Estimated by a model fitted to DFT

formula, space group, case, method, result
α-quartz GeO2, P3121, complex of silicon on the germanium site and a lithium interstitial, ML-HSE06, complex binding energy for total charge -1 0.32 eV
bulk hexagonal BN, -, Cl on N's site next to Na on B's site, ML-predicted HSE06, binding energy (positive if they attract) (Cl_N(+1) + Na_B(-2) → Cl_N–Na_B(-1)) 3.88 eV
"Hf0.5Zr0.5O2 in hafnia's polar orthorhombic form, with Hf and Zr in alternate (001) planes", -, Cu at a site normally held by Hf as a nearest neighbour of a single O interstitial, ML-predicted HSE06, binding energy when E_F lies at mid-gap 0.16 eV
monoclinic HfO2, -, nearest-neighbor pair of a W atom occupying a Hf site and As at an O site, estimated HSE06, binding energy of the -1 complex 0.82 eV
zinc-blende GaAs, -, nearest-neighbor pair of Sr on the Ga site and substitutional Ag on the Ga sublattice, surrogate HSE06, binding energy (positive if they attract) (Ag_Ga(0) + Sr_Ga(-1) → Ag_Ga–Sr_Ga(-1)) 0.28 eV
3C-SiC, F-43m, Ti_C substitutional defect immediately neighbouring Sc at a site normally held by C, ML-predicted HSE06, binding energy in the neutral charge state 0.73 eV
wurtzite AlN, P63mc, complex of P substituting for Al and Sc replacing an Al atom, ML-estimated HSE06, fixed-charge binding energy for P_Al(-2) + Sc_Al(0) → P_Al–Sc_Al(-2) 0.64 eV
diamond cubic Si, -, Be_Si substitutional defect and the Si_i defect side by side, ML-predicted HSE06, binding energy (positive if they attract) (Be_Si(-2) + Si_i(+2) + h⁺ → Be_Si–Si_i(+1)) 3.23 eV
α-Al2O3, -, Be occupying one Al site with the Zr-on-Al substitution as its nearest neighbour, ML-predicted HSE06, binding energy (positive if they attract) (between neutral defects) 5.77 eV
diamond-cubic Ge, Fd-3m, one Al atom in place of a host Ge atom with Cu on the Ge sublattice as its nearest neighbour, estimated HSE06, Fermi-level-dependent binding energy at mid-gap 0.14 eV
monoclinic Ga2O3, -, Cr at an interstitial site next to the N_i defect, estimated HSE06, binding energy of the complex formed via Cr_i(+1) + N_i(-1) → Cr_i–N_i(0) 1.24 eV
wurtzite GaN, P63mc, Sr_Ga-Co_i pair, ML-HSE06, energy gain upon Sr_Ga(0) + Co_i(+2) → Sr_Ga–Co_i(+2) 1.28 eV
B1 MgO, -, La on Mg's site next to interstitial O, estimated HSE06, association energy for La_Mg(+1) + O_i(+1) → La_Mg–O_i(+2) -0.3 eV
zinc-blende InP, -, complex of As at an In site and Cl at a P site, estimated HSE06, Fermi-level-dependent binding energy at the valence band's top -0.37 eV
α-quartz SiO2, -, nearest-neighbor pair of an O vacancy and a Se atom occupying an O site, ML-predicted HSE06, "energy lowering upon pairing, Se_O(0) + v_O(-1) + e⁻ → Se_O–v_O(-2) 1.07 eV"
baddeleyite (ZrO2), -, La_Zr-P_O pair, ML-HSE06, binding energy (positive if they attract) (La_Zr(-1) + P_O(-1) → La_Zr–P_O(-2)) -0.1 eV